Approximate values: calculated results with some random noise added.

The predicted unrelaxed work of separation W_sep for 1L-MoSe2/Ti(10-10) (remark: the sheet didn't stay whole), using approximate r2SCAN+rVV10, is 3.00 J/m².
The approximate r²SCAN value of the unrelaxed work of separation for a Nb3Hf gate electrode on HfO2 (remark: a learned potential made the glass) is 3.94 J/m².
In this work, the unrelaxed work of separation W_sep for 1L-MoTe2/Os(10-10) at the approximate r2SCAN+rVV10 level is about 1.8 J/m².
The unrelaxed work of separation obtained with approximate r²SCAN for a largely disordered BeRh gate electrode on ZrO2, interfacial oxygen 4.5 nm⁻² (remark: a learned potential made the glass) is 4.43 J/m².
